{"formula": "CsLu5S8", "sg": "C2/m", "xc": "ML-r2SCAN+rVV10", "bulk modulus K [GPa]": 46.6}
{"formula": "rhombohedral Lu2Ti2HN2", "sg": "R-3m", "xc": "ML-r2SCAN", "bulk modulus K [GPa]": 141}